These calculated values have been blurred a little, so none is exact.

In the approximate r2SCAN+rVV10 with HSE06 band edges description of a Cmcm BaPd (010) contact to P2₁3 FeSi (100) (remark: this method failed a lab check: a barrier's change between two metals on one substrate), the ΦBp is about 1.0 eV.
Density functional theory with approximate r2SCAN+rVV10 puts the W_sep for a film of Pm3̄m NdCd (111) on P6₃/mmc Tl (0001) at 1.59 J m-2.
For the upper-bound estimate of the three-dimensional migration energy barrier for diffusion of interstitial Co in wurtzite aluminum nitride (charge state 0, unpaired electrons: 1) (remark: The lowest form's or the saddle's largest moves, in the smaller cell and then in HSE06, add up to over 0.8 Å, so HSE06's value is less sure), the approximate r²SCAN value is 1.71 eV.
The approximate HSE functional places the Eb for EF = Ev + Eg/2 (> 0 is attractive) for the Ca_Zr–Nb_Zr center in monoclinic zirconia (P2₁/c, #14) at 1.0 eV.
Within approximate r²SCAN, the energy of the highest saddle point for an impurity jump for Va_Ti-mediated Zr_Ti diffusion in rock-salt titanium carbide (remark: The C atoms round a vacancy of Ti can bond to each other in many ways, of which a search meets only some) comes to about 4.64 eV.
Note that the approximate r2SCAN+rVV10 W_sep for a film of Pm3̄m ScPt (110) on I4₁/amd ZrSiO₄ (110) (remark: this method failed a lab check: work of separation) is 0.28 J m-2.
Method: approximate r²SCAN; property: solute–vacancy pair binding energy (negative = repulsive); structure: Va_Rh-mediated In_Rh diffusion in fcc rhodium; value: about 0.23 eV.
